Estimates from a network trained on simulations for real and hypothetical materials

Calculations on amorphous hafnium aluminum lanthanum oxide (Al/(Hf+Al+La) = 0.31, La/(Hf+Al+La) = 0.13) with ML-r2SCAN+rVV10 (remark: a learned potential made the glass) yield a ΔE_form of -3.61 eV per atom.